Estimates for ideal, clean interfaces

Cu3Au(100) covered by Ta5Ge3(110); ML-predicted r2SCAN+rVV10; work of separation 3.81 J m⁻²